These calculated values have been blurred a little, so none is exact

When migration of interstitial Cr in Al2O3 (C2/m) (θ-phase, charge +3, unpaired electrons: 3) is calculated with approximate r2SCAN (remark: r2SCAN's barrier changed by +0.47 eV from the smaller supercell to the larger, so it may not be converged in the cell's size; In r2SCAN a form with the displaced host atom further from the guest, or the host further rearranged, lies up to 0.2 eV below the lowest compact form), the migration barrier (along [0 1 0]) is 1.98 eV.
When Si_i, q = 0 in GeO2 (P3121) (α-quartz) is calculated with approximate r2SCAN (remark: r2SCAN's barrier changed by +0.45 eV from the smaller supercell to the larger, so it may not be converged in the cell's size; In r2SCAN a form with the displaced host atom further from the guest, or the host further rearranged, lies up to 0.1 eV below the lowest compact form; At the highest saddle the closed shell isn't the lowest electronic state), the kinetic barrier to long-range diffusion (in all three dimensions) is 2.96 eV.
We ran approximate r2SCAN on the +4 state of Sn_int in In2O3 (Ia-3) (bixbyite) (remark: In r2SCAN a form with the displaced host atom further from the guest, or the host further rearranged, lies up to 0.9 eV below the lowest compact form; The r2SCAN search in 320 sites also met a path whose top is at only about 1.4 eV; The lowest form's or the saddle's largest moves, in the smaller cell and then in HSE06, add up to over 0.8 Å, so HSE06's value is less sure) and found that its migration energy (in all three dimensions) is 1.96 eV.
We ran approximate r2SCAN on interstitial F diffusion in BN (F-43m) (zinc-blende, charge +1) (remark: r2SCAN's barrier changed by +0.38 eV from the smaller supercell to the larger, so it may not be converged in the cell's size) and found that its activation energy for migration (in all three dimensions) is 1.99 eV.
We ran approximate HSE06 on diffusing Co interstitials carrying total charge 0 in Si (diamond-cubic, unpaired electrons: 1) and found that its kinetic barrier to long-range diffusion (in all three dimensions) is 0.39 eV.